A fitted model's guesses for real and hypothetical materials.

Q: What does ML-r2SCAN give for amorphous Sc52Si48 oxynitride with 40% N (remark: a learned potential made the glass)?
A: The formation energy is -2.50 eV/atom.

Task: estimate the ML-r2SCAN result for a-HfO<sub>2</sub> with a largely disordered IrLu overlayer (remark: a learned potential made the glass; this method failed a lab check).
Answer: effective work function 3.60 eV

Q: What does ML-DD-r2SCANH with spin-orbit coupling give for La7SmO12 (space group R-3c) (remark: 4f levels left out)?
A: The predicted band gap is 6.07 eV.

Task: estimate the ML-HSE06 result for Zr10TcN2O19 (space group R-3).
Answer: predicted band gap 3.12 eV

Q: What does ML-r2SCAN give for a-SiO<sub>2</sub>-HfO<sub>2</sub>-Nb<sub>2</sub>O<sub>5</sub> (38.7 mol% HfO<sub>2</sub> and 4.7 mol% Nb<sub>2</sub>O<sub>5</sub>, balance SiO<sub>2</sub>) (remark: a learned potential made the glass)?
A: The static dielectric constant is 8.3.

Q: What does ML-HSE06 give for CsGeIO<sub>6</sub> (space group P312)?
A: The electronic permittivity is 2.80.

Q: What does ML-r2SCAN give for In<sub>2</sub>TlHfNaF<sub>12</sub> (space group P-1)?
A: The formation energy is -3.15 eV per atom.

Q: What does ML-r2SCAN give for CdBeSe2 (space group P3m1) (remark: without LO-TO splitting)?
A: The highest zone-center phonon frequency is 478 cm⁻¹.